Q: What does ML-DFT (r2SCAN) give for AlHg₂CsTe₄ [P3₁21] (temperature: 300)?
A: The Tr(κL)/3 of the isotopically pure material at 300 K (BTE, r2SCAN functional) is 0.310 W/(m·K).

Q: What does ML-DFT (r2SCAN) give for SnZn₃O₅ [Pmn2₁]?
A: The Tr(κL)/3 of the isotopically pure material at 300 K (BTE, r2SCAN functional) is 12.0 W/(m·K).

Task: estimate the ML-DFT (r2SCAN) result for Sr2Hg10Te3S9 [C2/m] (at 300 K).
Answer: isotope-pure lattice thermal conductivity (LTC) 0.39 W/(m·K)

Q: What does ML-r²SCAN+rVV10 give for Sn7Mo3Pt7S35 [C2/m] (temperature: 300)?
A: The Tr(κL)/3 of the isotopically pure material at 300 K (BTE, r2SCAN functional) is 11.1 W/(m·K).